Neural-network predictions for real and hypothetical materials (not simulated directly):

Calculations on La$_{8}$Si$_{3}$Te$_{4}$S (space group #166) with ML-r2SCAN+rVV10 yield an interband ε$_{2}$ at 1.5 eV of 10. Calculations on Th$_{5}$Sb$_{3}$ (space group #123) with ML-r2SCAN yield an average volume per atom of 31 Å³/atom. Calculations on Sr$_{2}$Zn(BO$_{3}$)$_{2}$ (space group C2/m) with ML-r2SCAN yield an electronic dipole polarizability of 13 Å³ per formula unit. With ML-r2SCAN, we obtain for Au$_{2}$Zn$_{4}$PtRh (space group #187) a 12 component of the elastic stiffness tensor in Voigt notation of 144 GPa.